| Formula | Space group | Theory | Hole mass [m_e] |
|---|---|---|---|
| Na2GeBrCl3 | No. 8 | ML-r2SCAN+rVV10 | 0.45 |
| SrI2·H2O | No. 62 | ML-r²SCAN | 1.23 |